Formula & Symmetry & Functional & Interband ε2 (0.5 eV) \\
\hline
RhMoIn8Sc4Sr6 & R3 & ML-r²SCAN & 53 \\
HfGaNi3Pd3 & P-3 & ML-r²SCAN & 64 \\
Y4Pd5Ba2 & Cmc21 & ML-r²SCAN & 66 \\
ZrTa3Nb5VW & P21/m & ML-r²SCAN & 148 \\